# Neural-network predictions for materials that may not exist

- YLi3Te3 in R-3: ML-DD-r²SCANH with spin-orbit coupling predicted band gap 2.77 eV
- SrLaCuSe3 in Pm: ML-r2SCAN high-frequency dielectric constant ε_∞ (r2SCAN) 6.74
- Rb3Sc8Po12(001) surface in C2/m: ML-r²SCAN+rVV10 workfunction 1.63 eV
- Co3W in contact with SiO2: ML-r2SCAN (remark: a learned potential made the glass) unrelaxed work of separation 1.08 J/m^2
- YCrWO6 in Pna21: ML-r²SCAN+U and HSE06 ε_∞ 4.84
- monolayer WSe2 on Ti3C2Cl2: ML-r²SCAN+rVV10 with HSE06 band edges (remark: this method failed a lab check) Schottky barrier to the conduction band 1.14 eV
- LuIn(BO3)2(21-31) surface in R-3, from the bulk band edges: ML-HSE06 E_vac − E_VBM 8.12 eV
- PuRu2Pt5 in Immm: ML-r2SCAN plasma frequency 3.75 eV
- ML SnSe2 on a Td-MoTe2 electrode: ML-r²SCAN+rVV10 with HSE06 band edges (remark: this method failed a lab check) Schottky barrier to the conduction band 0.21 eV
- Ca8V20Zn3Ir9 in Ibam: ML-r2SCAN ΔE_f -0.33 eV per atom
- GeHf3O8 in Pmmm: ML-HSE06 predicted band gap 4.56 eV
- FrH2 in C2/m: ML-r2SCAN Tr(κ_L)/3 of the isotopically pure material at 300 K (BTE, r2SCAN functional) 1.58 W m⁻¹ K⁻¹
- SnSO4(210) surface in Pnma, from the bulk band edges: ML-r²SCAN+rVV10 E_vac − E_VBM 7.59 eV
- KNaNbOF5(001) surface in Pna21: ML-r2SCAN specific surface energy 0.27 J/m^2
- P31c Si3N4(10-10) on R-3m Ti5Al2C3(0001): ML-r²SCAN+rVV10 (remark: this method failed a lab check) work of separation W_sep 4.42 J/m^2
- AgInTeSe in Cc, Eu_Ag, under the most favorable growth conditions for the defect: ML-r²SCAN+rVV10 with HSE06 band edges (remark: further charges may be stable) energy of defect formation with the Fermi level at the gap centre 1.28 eV